Values estimated by a neural network for materials that may not exist (not simulated directly)

ML-DFT-r2SCAN predicts that a (10-1) slab of Ti4SiTc2Ge2Os3Rh2 (P1) has a γ_surf of 2.6 J/m^2.
ML-DFT-r2SCAN gives a (105) slab of Fe3Ir2B3 (I-42m) a γ_surf of 2.2 J/m^2.
ML-r2SCAN+rVV10 gives a (100) slab of RbEuAsSe3 (P21/c) a γ_surf of 0.3 J/m^2.
ML-DFT-PBEsol gives a (20-1) slab of VW3B4 (Pm) a γ_surf of 3.1 J/m^2.